In place of calculations or measurements, all entries below give a machine-learned model's estimate of what the named method would yield. Some random noise has been added.

Based on ML-estimated r2SCAN, the interfacial segregation energy (energy at the preferred interface site, taking the semiconductor interior as zero) for one Ta atom in an interstitial position at the interface that Si(100) forms with Rh (fcc) (remark: an idealized interface) is estimated at -2.6 eV.
Method: ML-estimated r2SCAN; property: best-site segregation energy; structure: substitutional Ga at the buried interface of NbGe2-covered Ge(110) (remark: an idealized interface); value: about -0.45 eV.
The ML-estimated r2SCAN functional places the segregation energy per atom (most stable interface position minus a position inside the semiconductor) for a substitutional S atom at the interface of Si(100) with an overlayer of Li (remark: an idealized interface) at -4.5 eV.
Question: For an interstitial Na atom at the boundary between Si(111) and a film of NiGe (remark: an idealized interface), what is the segregation energy (best interface site versus semiconductor bulk, negative values favour pile-up) in ML-estimated r2SCAN? Answer: about -1.0 eV.
Q: What is the ML-estimated r2SCAN interfacial dopant segregation energy for an interface between ZrC (rock salt) and Si(111) containing Na at an interstitial site (remark: an idealized interface)? A: -0.1 eV.
Estimated interface segregation energy for B at a site normally held by Si at the boundary between Si(100) and a film of BaGe6 (remark: an idealized interface) (ML-estimated r2SCAN): -0.6 eV.
The ML-estimated r2SCAN number for the segregation energy (final minus initial energy as the dopant leaves the semiconductor interior for the best interface site) of N at an interstitial site sitting between the Ir2Si (Co2Si type) film and the SiGe(110) surface (remark: an idealized interface) is -1.4 eV.
Going by ML-estimated r2SCAN, the dopant segregation energy for a single Zn interstitial placed at the Li-on-Si(100) interface (remark: an idealized interface) should be -2.2 eV.
When the PtSi/Ge(110) heterointerface hosting P on the Ge sublattice (remark: an idealized interface) is treated with ML-estimated r2SCAN, the interface segregation energy is -1.2 eV.
In the case of the Lu (hcp)/SiGe(100) heterointerface hosting one Li atom in an interstitial position (remark: an idealized interface), the dopant segregation energy (best interface site relative to the semiconductor interior, negative if the interface is preferred) from ML-estimated r2SCAN is -0.5 eV.
